Machine-learning estimates, not calculations

ML-predicted r2SCAN+rVV10 gives AlB2-type YSi2(10-10) grown on fluorite CaF2(110) (remark: this method failed a lab check: work of separation) a work of separation of 0.44 J/m². ML-predicted r2SCAN+rVV10 gives CuZn(110) on MgF2(100) (rutile structure) (remark: this method failed a lab check: a work of adhesion's change between two substrates) a work of separation of 0.28 J/m². ML-predicted r2SCAN+rVV10 predicts that Pm-3m YMg(100) on P2/c Lu2WO6(100) (remark: this method failed a lab check: work of separation) has a work of separation of 2.62 J/m². ML-predicted r2SCAN+rVV10 predicts that monoclinic Hf2Te(100) grown on tetragonal Nb3Si(110) has a work of separation of 3.04 J/m². ML-predicted r2SCAN+rVV10 gives cubic ScPt3(110) grown on cubic SrHg(110) a work of separation of 3.39 J/m². ML-predicted r2SCAN+rVV10 predicts that tetragonal LaOF(001) grown on tetragonal Ba2CaWO6(110) has a work of separation of 1.3 J/m². ML-predicted r2SCAN+rVV10 predicts that I4/mcm TiSb2(101) on Fm-3m ZrN(100) has a work of separation of 1.64 J/m². ML-predicted r2SCAN+rVV10 predicts that trigonal Ni2In3(0001) grown on cubic TaN(100) has a work of separation of 1.46 J/m².